* NbPd3 on GaN(000-1): ML-r²SCAN interfacial energy 1.5 J/m²
* Ge (110)–Yb interface: ML-r²SCAN interfacial energy -1.9 J/m²
* AlSb (001)–Zr interface: ML-r²SCAN interfacial energy -0.4 J/m²
* MgEr on InGaAs2(001): ML-r²SCAN interfacial energy -1.9 J/m²
* GaN (0001)–EuSi2 interface: ML-r²SCAN interfacial energy 0.8 J/m²
* ZnO (000-1)–ZrGe interface: ML-r²SCAN interfacial energy -2.8 J/m²
* Cd2SeTe (001)–TiSi interface: ML-r²SCAN interfacial energy 0.5 J/m²
* AlP (110)–YIr interface: ML-r²SCAN interfacial energy 0.1 J/m²